Estimated by a model fitted to DFT

Task: estimate the ML-predicted r²SCAN+rVV10 result for anti-ThCr2Si2-type Gd2BiO2(101) on an orthorhombic CaH2(001) substrate (remark: this method failed a lab check: work of separation).
Answer: work of separation 0.84 J/m²

Q: What does ML-predicted r²SCAN+rVV10 give for MoSi2-type TaNi2(112) on a cubic V3Sb(100) substrate?
A: The work of separation is 4.25 J/m².